La2BaO4 (P2/m, no. 10)
functional: ML-r2SCAN
ε∞ (r2SCAN): 3.96

a-Si-Se-Te (24 at.% Se and 17 at.% Te, balance Si)
functional: ML-r²SCAN with HSE06's shift
remark: a learned potential made the glass; this method failed a lab check
predicted band gap energy by the Tauc method: 1.38 eV

a-NbMgSiON (20.4 at.% Nb, 10.6 at.% Mg, 6.8 at.% Si, 36.7 at.% O and 25.5 at.% N)
functional: ML-r²SCAN with HSE06's shift
remark: a learned potential made the glass; this method failed a lab check
predicted band gap energy by the Tauc method: 3.28 eV

CrP2/ZnS(001) Schottky contact
functional: ML-r2SCAN
interfacial energy per unit area (γ_int): 1.44 J/m²

a-Si-Se-Ag (40 at.% Se and 6 at.% Ag, balance Si)
functional: ML-r²SCAN+rVV10
remark: a learned potential made the glass
energy of formation from the elements: -0.08 eV per atom

Pd5ZrSi (C2/m, no. 12)
functional: ML-r2SCAN
average linear thermal expansivity at room temperature: 10.7 10⁻⁶/K

Hf0.5B0.37Mg0.13O0.64N0.7 glass
functional: ML-r²SCAN with HSE06's shift
remark: a learned potential made the glass; this method failed a lab check
predicted band gap energy by the Tauc method: 3.64 eV

Zn0.5Cd0.5S0.8125Te0.1875/Si1−xSnx (x = 0.125) heterostructure, pseudomorphic on GaAs(110)
functional: ML-HSE06+SOC
remark: this method failed a lab check
valence band offset Ev(Zn0.5Cd0.5S0.8125Te0.1875) − Ev(Si0.875Sn0.125): -1.02 eV

TiTaN2 (R-3m), (01-18) surface
functional: ML-RPBE
energy of adsorption of NH3 (GGA-RPBE): -0.71 eV

ScRu/Si(110) Schottky contact, with Be segregation
functional: ML-r2SCAN
interfacial energy per unit area (γ_int): -0.72 J/m²

Ca2ZnCu8Ni9 (C2/m), neutral Ni vacancy, Ni-rich
functional: ML-r2SCAN
defect formation energy: 0.88 eV

LaCr6CoRu4C4 (Cm)
functional: ML-r2SCAN
incompressibility: 183 GPa

Nb2Mg3O8 (Cmce, no. 64), neutral oxygen vacancy, O-rich growth conditions
functional: ML-r2SCAN
defect formation energy: 6.26 eV

CaCu5Si4Au(112) slab (Immm, no. 71)
functional: ML-r2SCAN
E_surf: 1.08 J/m²

monolayer WS2 covered by amorphous Al0.7Mg0.3O1.35
functional: ML-r²SCAN with hybrid band edges
remark: a learned potential made the glass; this method failed a lab check
conduction band offset (CBO, Al0.7Mg0.3O1.35 relative to WS2): 2.28 eV

In2Au4Ba (I4/mcm, no. 140)
functional: ML-r2SCAN
modulus of rigidity: 20.0 GPa

Re(0001) on top of α-MoB-structured MoB(110)
functional: ML-r²SCAN+rVV10
remark: this method failed a lab check
work of interfacial separation per unit area: 4.74 J/m²

AlxGa1−xAs (x = 0.125)/In0.125Ga0.875As0.8125P0.1875 heterostructure, pseudomorphic on GaAs(001)
functional: ML-HSE06+SOC
remark: this method failed a lab check
conduction band offset Ec(In0.125Ga0.875As0.8125P0.1875) − Ec(Al0.125Ga0.875As): -0.11 eV

Mg2SiO4(100) [Pnma] with a PbBrF(001) [P4/nmm] overlayer
functional: ML-r²SCAN+rVV10 with HSE06 band edges
valence band offset Ev(PbBrF) − Ev(Mg2SiO4): -0.72 eV

MnZn2O4 (Imma, no. 74)
functional: ML-r²SCAN+U
ΔHf: -1.76 eV per atom

AcSeBr (P21/c, no. 14)
functional: ML-HSE06
predicted band gap: 3.60 eV

Bi2SnRb2 (C2/m, no. 12)
functional: ML-r²SCAN+rVV10
predicted band gap: 0.00 eV

Y3Mn3Co3NiO16 (Pcca)
functional: ML-r²SCAN+U
ΔHf: -2.31 eV per atom

TiC/AlGaAs2(110) Schottky contact
functional: ML-r2SCAN
interfacial energy per unit area (γ_int): 0.77 J/m²

W6Zn3Rb2O16 (P-3m1, no. 164)
functional: ML-r2SCAN
incompressibility: 134 GPa

Nb6MoPt (I4/mmm), (105) surface
functional: ML-r2SCAN
E_surf: 2.65 J/m²

BaSiSeS2(100) slab (Pnma, no. 62)
functional: ML-PBEsol
ionisation energy: 5.43 eV

Pb3Sn2Sr3Br16 (R-3m, no. 166)
functional: ML-HSE06
predicted band gap: 3.13 eV

monolayer SnS on NbS2
functional: ML-r²SCAN+rVV10 with HSE06 band edges
remark: this method failed a lab check
Schottky barrier height for electrons: 1.88 eV

HfAgRbO3 (I4/mcm, no. 140)
functional: ML-r²SCAN+rVV10
incompressibility: 70 GPa

KNbO3/AgTaO3 heterostructure, pseudomorphic on CaTiO3(001)
functional: an ML model of a dielectric-dependent hybrid+SOC
remark: this method failed a lab check
valence band offset Ev(KNbO3) − Ev(AgTaO3): -0.85 eV

a-SiScTaON (31.9 at.% Si, 3.4 at.% Sc, 2.3 at.% Ta, 38.1 at.% O and 24.3 at.% N)
functional: an ML model of a learned potential
mass density (ρ): 3.10 g/cm³